Estimates for ideal, clean interfaces

cubic Si(111) grown on cubic HgF2(111); surrogate r²SCAN+rVV10; work of separation 2.87 J/m²
Si-terminated Ti3SiC2(0001) covered by TiAl(101); surrogate r²SCAN+rVV10 (remark: this method has passed no lab check, and failed one on pairs that react); work of separation 3.85 J/m²
hexagonal Ni3N(0001) grown on cubic FeCo(110); surrogate r²SCAN+rVV10; work of separation 4.49 J/m²
GaPO4(01−12) covered by Al3Sc(111); surrogate r²SCAN+rVV10 (remark: this method failed a lab check: a work of adhesion's change between two substrates); work of separation 1.47 J/m²
tetragonal TiAl3(001) grown on orthorhombic ZnGeN2(010); surrogate r²SCAN+rVV10 (remark: this method failed a lab check: work of separation); work of separation 3.15 J/m²
hexagonal C(0001) grown on tetragonal Ba2ZrO4(001); surrogate r²SCAN+rVV10 (remark: this method failed a lab check: work of separation); work of separation 0.45 J/m²
hexagonal TaB2(0001) grown on cubic AuZn(100); surrogate r²SCAN+rVV10; work of separation 3.67 J/m²
P63/mmc Co(0001) on Pm-3m YPd3(100); surrogate r²SCAN+rVV10; work of separation 3.22 J/m²
orthorhombic Zr2Se(010) grown on tetragonal TbVO4(100); surrogate r²SCAN+rVV10 (remark: this method failed a lab check: work of separation); work of separation 2.02 J/m²
Nb(110) on NiSi2(110) (fluorite structure); surrogate r²SCAN+rVV10 (remark: this method has passed no lab check, and failed one on pairs that react); work of separation 3.87 J/m²
Pm-3m ScPd3(110) on P63/mmc Ti2GaC(0001); surrogate r²SCAN+rVV10; work of separation 4.41 J/m²
tetragonal InBi(102) grown on W(110) [Im-3m]; surrogate r²SCAN+rVV10; work of separation 2.48 J/m²
tetragonal HgCdTe2(001) [zincblende (100)] grown on cubic Xe(100); surrogate r²SCAN+rVV10; work of separation 0.15 J/m²
cubic AuZn(100) grown on orthorhombic Ir3Si4(100); surrogate r²SCAN+rVV10; work of separation 2.77 J/m²
I4/mcm CuAl2(110) on P-4m2 AlGaAs2(001) [zincblende (100)]; surrogate r²SCAN+rVV10 (remark: this method failed a lab check: work of separation); work of separation 1.27 J/m²
Fm-3m ZrN(100) on Fm-3m InTe(100); surrogate r²SCAN+rVV10; work of separation 1.19 J/m²